Estimated by a model fitted to DFT

surrogate r2SCAN+rVV10 run on hexagonal NbN(101̄1) deposited on cubic LaRu₂(100) finished: work of separation (WoS) = 3.53 J m-2
surrogate r2SCAN+rVV10 run on cubic Fe₃O₄(100) deposited on cubic Mg₃NF₃(100) (remark: this method failed a lab check: work of separation) finished: work of separation (WoS) = 1.87 J m-2
surrogate r2SCAN+rVV10 run on fcc Pt(111) deposited on wurtzite CuI(101̄0) (remark: this method failed a lab check: work of separation) finished: work of separation (WoS) = 1.49 J m-2
surrogate r2SCAN+rVV10 run on hexagonal NiSb(0001) deposited on cubic NaCl(100) (remark: this method failed a lab check: work of separation) finished: work of separation (WoS) = 0.68 J m-2
surrogate r2SCAN+rVV10 run on rhombohedral La₂GeI₂(0001) deposited on cubic InAs(111)A finished: work of separation (WoS) = 0.22 J m-2
surrogate r2SCAN+rVV10 run on B2 TbMg(100) deposited on cubic ZnFe₂O₄(100) (remark: this method failed a lab check: work of separation) finished: work of separation (WoS) = 4.45 J m-2
surrogate r2SCAN+rVV10 run on Mo₂N(101)–Pd(111) interface (remark: this method has passed no lab check, and failed one on pairs that react) finished: interfacial cleavage energy = 3.69 J m-2
surrogate r2SCAN+rVV10 run on P63/mmc V2AlC(0001) on R-3c Al2O3(0001) (remark: this method failed a lab check: work of separation) finished: work of separation (WoS) = 2.73 J m-2
surrogate r2SCAN+rVV10 run on tetragonal V₃B₂(100) deposited on spinel ZnCr₂O₄(100) (remark: this method failed a lab check: work of separation) finished: work of separation (WoS) = 4.38 J m-2
surrogate r2SCAN+rVV10 run on hexagonal Co(0001) deposited on tetragonal LaCuOSe(100) (remark: this method failed a lab check: work of separation) finished: work of separation (WoS) = 1.55 J m-2
surrogate r2SCAN+rVV10 run on rhombohedral MgPdF₆(112̄0) deposited on orthorhombic BiF₃(010) finished: work of separation (WoS) = 0.64 J m-2
surrogate r2SCAN+rVV10 run on P42/mnm Bi2MgO6(100) on R3m Sb2TeSe2(0001) finished: work of separation (WoS) = 0.83 J m-2
surrogate r2SCAN+rVV10 run on cubic RuAl(111) deposited on InSe(0001) (P6₃/mmc) (remark: this method failed a lab check: work of separation) finished: work of separation (WoS) = 1.89 J m-2
surrogate r2SCAN+rVV10 run on tetragonal SnO₂(101) deposited on cubic MgAl₂O₄(111) finished: work of separation (WoS) = 2.14 J m-2
surrogate r2SCAN+rVV10 run on fcc Cu(111) deposited on orthorhombic SiS₂(100) (remark: this method failed a lab check: work of separation) finished: work of separation (WoS) = 0.36 J m-2
surrogate r2SCAN+rVV10 run on orthorhombic SrHfO₃(010) deposited on tetragonal ZnGa₂Se₄(001) finished: work of separation (WoS) = 1.28 J m-2
surrogate r2SCAN+rVV10 run on cubic SrPd₂(110) deposited on orthorhombic Ir₂Si(001) finished: work of separation (WoS) = 3.34 J m-2
surrogate r2SCAN+rVV10 run on cubic RbCl(100) deposited on fluorite-type HgF₂(111) finished: work of separation (WoS) = 0.46 J m-2
surrogate r2SCAN+rVV10 run on bcc V(100) deposited on trigonal Mg₃Nb₆O₁₁(101̄0) (remark: this method failed a lab check: work of separation) finished: work of separation (WoS) = 2.76 J m-2
surrogate r2SCAN+rVV10 run on I4/mcm CoSn2(110) on C2/m In2Ge2O7(010) (remark: this method failed a lab check: work of separation) finished: work of separation (WoS) = 1.42 J m-2
surrogate r2SCAN+rVV10 run on Pmmn Ag3Sn(100) on Pmmn Cu3Ge(001) finished: work of separation (WoS) = 2 J m-2
surrogate r2SCAN+rVV10 run on rhombohedral Sb(0001) deposited on hexagonal BaNiO₃(101̄0) (remark: this method failed a lab check: work of separation) finished: work of separation (WoS) = 0.31 J m-2
surrogate r2SCAN+rVV10 run on marcasite-type CuSe₂(010) deposited on NaTl-type LiGa(111) finished: work of separation (WoS) = 1.94 J m-2
surrogate r2SCAN+rVV10 run on trigonal La₂O₂S(0001) deposited on orthorhombic Rb₂PtS₂(013) finished: work of separation (WoS) = 0.7 J m-2
surrogate r2SCAN+rVV10 run on orthorhombic NiSi(001) deposited on tetragonal HfSiS(001) finished: work of separation (WoS) = 1.09 J m-2
surrogate r2SCAN+rVV10 run on CaCu5-type ThIr₅(101̄0) deposited on cubic TaN(100) finished: work of separation (WoS) = 4 J m-2
surrogate r2SCAN+rVV10 run on cubic CaTe(100) deposited on zinc-blende AlSb(100) finished: work of separation (WoS) = 0.76 J m-2
surrogate r2SCAN+rVV10 run on TiAl-terminated Ti₃AlN(111)–Co(0001) interface (remark: this method has passed no lab check, and failed one on pairs that react) finished: interfacial cleavage energy = 4.76 J m-2
surrogate r2SCAN+rVV10 run on orthorhombic CaTiO₃(010) deposited on tetragonal ZnGa₂Te₄(100) finished: work of separation (WoS) = 0.31 J m-2
surrogate r2SCAN+rVV10 run on tetragonal NbP(001) deposited on tetragonal Sm₂O₂Te(101) (remark: this method failed a lab check: work of separation) finished: work of separation (WoS) = 2.05 J m-2
surrogate r2SCAN+rVV10 run on tetragonal MgSiAs₂(101) deposited on cubic CsF(100) finished: work of separation (WoS) = 0.48 J m-2
surrogate r2SCAN+rVV10 run on tetragonal CuGaS₂(101) deposited on orthorhombic TcP₃(100) finished: work of separation (WoS) = 0.84 J m-2